Machine-learning estimates, not calculations

crystal; functional; remark; work of separation [J m⁻²]
Pm-3m KMgH3(110) on F-43m GaAs(110); ML-estimated r²SCAN+rVV10; -; 1.13
TaN(11-20) [P-6m2] on top of Ge(111); ML-estimated r²SCAN+rVV10; this method failed a lab check: work of separation; 2.3